Wherever a method is named below, the value is a machine-learned estimate of what it would give, not a calculation or measurement. Some random noise has been added.

Going by estimated r2SCAN, the relaxed adhesion energy (work per area to split the interface, minimized over which surface keeps the impurity) for the Al(001)/rock salt-type HfC(110) junction incorporating F at a dose of 2.2e14 cm^-2 (remark: not checked against measurements) should be 2.9 J/m².
Based on estimated r2SCAN, the bulk-to-interface segregation energy for the HfN/Si(110) heterointerface hosting the Ni_i defect (remark: an idealized interface) is estimated at -1.0 eV.
With estimated HSE06, the neutral complex binding energy for SiGe (F-43m) containing the V_Si defect and the Sc interstitial as nearest neighbours is about 3.2 eV.
With exchange and correlation described by estimated HSE06, the binding energy (drop in energy from two distant neutral defects to one neutral pair) for a complex of C at a site normally held by O and interstitial Cu at nearest-neighbour separation in SnO2 is 2.6 eV.
For a single Pt interstitial at an interface site in the CaSi/Ge(110) stack (remark: an idealized interface), the segregation energy at the estimated r2SCAN level of theory is about -1.19 eV.
The estimated HSE06 neutral-pair binding energy (positive when the pair is more stable than its separate neutral parts) for SiGe containing one N atom in an interstitial position and Ta at a site normally held by Si as nearest neighbours is about 2.73 eV.
In the case of Ir(001) deposited over S at 0.54 monolayer coverage on Nb2C(01-11) (anti-CdI2 structure) (remark: this method has passed no lab check, and failed one on pairs that react), the work of separation (relaxed, with the impurity staying on whichever surface gives the lower energy) from estimated r2SCAN+rVV10 is about 1.9 J/m².
